At the ML-r2SCAN with HSE06 band edges level, the CdS (0001)/Re2P interface (remark: this method failed a lab check) shows an n-type SBH of 0.2 eV.

At the ML-r2SCAN with HSE06 band edges level, the InAlAs2 (001)/AgZn interface (remark: this method failed a lab check) shows an n-type SBH of 0.7 eV.